Formula & Theory & Remark & Electron barrier [eV] \\
\hline
VP₄ deposited on β-Ga₂O₃(2̄01) & ML-r2SCAN with HSE06 band edges & this method failed a lab check & 0.26 \\
VAu₂ deposited on 3C-SiC(110) & ML-r2SCAN with HSE06 band edges & this method failed a lab check & 0.46 \\
SrSi deposited on H-terminated diamond(111) & ML-r2SCAN with HSE06 band edges & this method failed a lab check & 3.05 \\
PtGe deposited on Ge(110) & ML-r2SCAN with HSE06 band edges & this method failed a lab check & 0.69 \\
FeZn₁₃ deposited on Si(100) & ML-r2SCAN with HSE06 band edges & this method failed a lab check & 0.51 \\
MgRh deposited on In₂AsP(001) & ML-r2SCAN with HSE06 band edges & this method failed a lab check & -0.08 \\
IrGe deposited on SiGe(100) & ML-r2SCAN with HSE06 band edges & this method failed a lab check & 0.83 \\
Rh on 3C-SiC(110) & ML-r2SCAN with HSE06 band edges & this method failed a lab check & 0.82 \\
OsB₂ deposited on SiGe(110) & ML-r2SCAN with HSE06 band edges & this method failed a lab check & 0.72 \\
Fe deposited on 6H-SiC(0001) & ML-r2SCAN with HSE06 band edges & this method failed a lab check & 1.11 \\
YNi3 on 6H-SiC(0001) & ML-r2SCAN with HSE06 band edges & this method failed a lab check & 1.17 \\
Pt₃Ga deposited on InGaP₂(110) & ML-r2SCAN with HSE06 band edges & this method failed a lab check & 0.91 \\
Zr₃Cu₄Si₂ deposited on InAlP₂(110) & ML-r2SCAN with HSE06 band edges & this method failed a lab check & 0.93 \\
PtAl₂ deposited on AlN(0001̄) & ML-r2SCAN with HSE06 band edges & this method failed a lab check & 2.47 \\
MoNi3 on AlGaAs2(110) & ML-r2SCAN with HSE06 band edges & this method failed a lab check & 0.83 \\
LaPt2 on SiGe(001) & ML-r2SCAN with HSE06 band edges & this method failed a lab check & 0.58 \\
ScPt3 on GaN(10-10) & ML-r2SCAN with HSE06 band edges & this method failed a lab check & 1.04 \\
WIr₃ deposited on InAs(100) & ML-r2SCAN with HSE06 band edges & this method failed a lab check & -0.31 \\
Hf₂Cu deposited on ZnS(110) & ML-r2SCAN with HSE06 band edges & this method failed a lab check & 0.97 \\
YRh on AlGaSb2(110) & ML-r2SCAN with HSE06 band edges & this method failed a lab check & 0.30 \\
MoPt₂Si₃ deposited on AlGaAs₂(001) & ML-r2SCAN with HSE06 band edges & this method failed a lab check & 1.02 \\
AgZn deposited on SiGe(110) & ML-r2SCAN with HSE06 band edges & this method failed a lab check & 0.83 \\
Ta₂Ni deposited on CdSe(0001) & ML-r2SCAN with HSE06 band edges & this method failed a lab check & -0.45 \\
ScIn₃ deposited on Si(111), with As segregation & ML-r2SCAN with HSE06 band edges & this method failed a lab check & 0.20 \\
HfNi₂Ga deposited on 3C-SiC(110) & ML-r2SCAN with HSE06 band edges & this method failed a lab check & 0.67 \\
Fe on AlSb(001) & ML-r2SCAN with HSE06 band edges & this method failed a lab check & 1.03 \\
ScB₂ deposited on Si(111), with In segregation & ML-r2SCAN with HSE06 band edges & this method failed a lab check & 0.44 \\
Mn3GaC on Si(001), with segregated Ti & ML-r2SCAN with HSE06 band edges & this method failed a lab check & 0.41 \\
VGe₂ deposited on Si(100), with C segregation & ML-r2SCAN with HSE06 band edges & this method failed a lab check & 0.55 \\
ZrB₂ deposited on Si(100), with Te segregation & ML-r2SCAN with HSE06 band edges & this method failed a lab check & 0.33 \\
RuB₂ deposited on Si(111) & ML-r2SCAN with HSE06 band edges & this method failed a lab check & 0.61 \\
Zr2Rh on 6H-SiC(0001) & ML-r2SCAN with HSE06 band edges & this method failed a lab check & 0.88 \\